NaCa6GdF16 [C2/c] was studied in ML-r²SCAN+rVV10, where its low-frequency dielectric constant equals 8.
CoAl (110) on CaTiO₃ (001) was studied in ML-r²SCAN+rVV10 with HSE06 band edges, where its φBn equals 0.1 eV.
Within ML-r²SCAN+rVV10, an Al (110)/Sb₂Se₃ (101) stack (remark: this method failed a lab check) is found to have a work of interfacial separation of 0.8 J/m2.
Within ML-hybrid DFT (HSE06), La₄ZnO₄TeSe₂ [I4̄m2, No. 119] is found to have a high-frequency dielectric constant ε∞ of 5.9.
amorphous Ta₀.₆₇Ca₀.₃₃O₂ was studied in ML-DFT (r2SCAN) (remark: a learned potential made the glass), where its static relative permittivity εr equals 16.
Sr2MgC6O6N6 [C2/c] was studied in ML-hybrid DFT (HSE06), where its high-frequency dielectric constant ε∞ equals 3.1.
Within ML-r²SCAN+rVV10 with HSE06 band edges, Al_S in lithium copper aluminum sulfide LiCuAl₂S₄ [Pmn2₁, No. 31] (in the growth that favours it most) (remark: further charges may be stable) is found to have an E_form (EF at midgap) of 5.0 eV.
Within ML-HSE06 + spin-orbit coupling, the In/Si₁₋ₓGeₓ (x = 0.03125) heterojunction, coherently strained to (001)-oriented Si₀.₇₅Ge₀.₂₅ (remark: this method failed a lab check) is found to have a conduction-band edge of Si₀.₉₆₈₇₅Ge₀.₀₃₁₂₅ above that of In of -0.2 eV.
Within ML-DFT (r2SCAN), the palladium tantalum oxide PdTaO₄ [I4₁md, No. 109] (remark: without LO-TO splitting) is found to have a highest-frequency Γ mode without LO–TO splitting of 805 1/cm.
the rubidium protactinium plutonium sulfide Rb₂PaPu₂S₆ [C2/m, No. 12] was studied in ML-r²SCAN+rVV10, where its electron effective mass equals 10 mₑ.
BaZnO₂ (011̄2) with an InGaP₂ (100) [zincblende (110)] overlayer was studied in ML-r²SCAN+rVV10 with HSE06 band edges, where its valence-band edge of InGaP₂ above that of BaZnO₂ equals 1.8 eV.
Within ML-r²SCAN+rVV10, the VTe₂–single-layer SnS interface is found to have an unrelaxed work of adhesion of 0.4 J/m2.
Within ML-HSE06+D3, SnSbSe₂F [C2/m, No. 12] (remark: without LO-TO splitting) is found to have a highest-frequency Γ mode without LO–TO splitting of 328 1/cm.
Pd (111) on Na₂O (111) was studied in ML-r²SCAN+rVV10 with HSE06 band edges, where its φBn equals 2.6 eV.
a NbSi electrode on HfO₂ was studied in ML-DFT (r2SCAN) (remark: a learned potential made the glass), where its unrelaxed W_sep equals 1.7 J/m2.
Within ML-DFT (r2SCAN), CsLi2PS4 [I-42m] is found to have a high-frequency dielectric constant ε∞ (r2SCAN) of 3.7.
Within ML-hybrid DFT (HSE06), O_N in Ba₂Si₅N₈ [Pmn2₁, No. 31] (remark: further charges may be stable) is found to have a (+/0) donor level above the valence band of 4.0 eV.
Within ML-r²SCAN+rVV10, CsSnAs4 [C2] (temperature: 300) is found to have a mean κ_lat at room temperature with no phonon–isotope scattering (r2SCAN phonon BTE) of 0.9 W m-1 K-1.
Sm₂O₂Se (011̄1) with a PrOBr (001) overlayer was studied in ML-r²SCAN+rVV10 with HSE06 band edges (remark: 4f levels left out), where its valence-band edge of PrOBr above that of Sm₂O₂Se equals -2.6 eV.
Al0.375Ga0.625P0.6875Sb0.3125/Si0.75Ge0.25 on Si0.75Ge0.25(110) was studied in ML-HSE06 + spin-orbit coupling (remark: this method failed a lab check), where its valence-band edge of Al₀.₃₇₅Ga₀.₆₂₅P₀.₆₈₇₅Sb₀.₃₁₂₅ above that of Si₀.₇₅Ge₀.₂₅ equals 0.3 eV.
amorphous La₀.₄₅Al₀.₃₇Sr₀.₁₈O₁.₄₁ was studied in ML-DFT (r2SCAN) (remark: a learned potential made the glass), where its estimated electronic gap counting tail states equals 3.9 eV.
Pd3Se [Cmcm] was studied in ML-DFT (r2SCAN), where its electron-phonon resistivity at 300 K equals 33 μΩ cm.
Within ML-DFT (r2SCAN), amorphous Ni57Cu32Ta11 (remark: a learned potential made the glass; the modulus is about 15% above a fully relaxed glass's) is found to have an E-modulus of 120 GPa.
a film of CuTe on GaSb (001) was studied in ML-DFT (r2SCAN), where its interfacial energy γ equals 0.3 J/m2.
Within ML-r²SCAN with HSE06's shift, amorphous Ni76Ge24 oxide (remark: a learned potential made the glass; this method failed a lab check) is found to have an estimated optical gap E_opt from Tauc extrapolation of 3.8 eV.
SrLi2Ca2MgH10 [F222] was studied in ML-DFT (r2SCAN), where its estimated VBM–CBM gap equals 3.2 eV.
amorphous Si53Al25Hf22 oxynitride with 46% N was studied in ML-DFT (r2SCAN) (remark: a learned potential made the glass), where its static relative permittivity εr equals 10.
Within ML-r²SCAN with HSE06 band edges, N_O in CaGe₄O₉ [C2, No. 5] (remark: further charges may be stable) is found to have a (0/-) acceptor level above the valence band of 2.6 eV.
Within ML-DFT (r2SCAN), a (102) slab of Ta-Ni-Al compound TaNi₄Al₅ [P4/mmm, No. 123] is found to have a surface energy γ of 2.0 J/m2.
Within an ML model of a learned potential, amorphous Si41Se59 is found to have a mass density ρm of 3.1 g/cc.
a-SiO₂/a-HfO₂ (oxide layer: 75% Nd + 25% Ac) was studied in ML-DFT (r2SCAN) (remark: a learned potential made the glass; this method failed a lab check; the HfO2 is largely crystalline), where its threshold-voltage change (ΔVTH) equals -0.59 V.
Within ML-r²SCAN+rVV10, C₁₂H₁₄N₂O [P1̄, No. 2] is found to have an effective hole mass of 8 mₑ.